Machine-learning estimates for real and hypothetical materials (not first-principles results).

When calcium yttrium selenide (Ca4YSe5) (space group I4/mmm, tetragonal) is calculated with ML-r2SCAN, the reflectance (550 nm) is 11.1 %.
We ran ML-r2SCAN+U on scandium hafnium vanadium oxide (ScHfV2O6) (space group R3, rhombohedral) and found that its log moment slope with log volume is 0.23.
When Sr2Dy2O2Te3 (space group C2/m) (at 300 K) is calculated with ML-r2SCAN+rVV10, the median free path (heat carriers) is 16.8 nm.
When ordered Sn8.5Ge0.5As10 (space group P-43m, cubic) is calculated with ML-r2SCAN, the longitudinal sound speed is 3.72 km/s.